* NiAl2O4(001) slab in Pnma, from the bulk band edges: ML-HSE06 hybrid DFT ionisation energy 7.9 eV
* Na2FeIO6 in P21/c, at T = 300 K: ML-r2SCAN meta-GGA kL (no isotope scattering) 4 W/(m·K)
* RbCoV2O7(010) slab in P2/c: ML-r²SCAN+U ionisation energy 6.4 eV
* Sc2Au4Zn5 in Fmmm: ML-r2SCAN meta-GGA predicted energy band gap 0.0 eV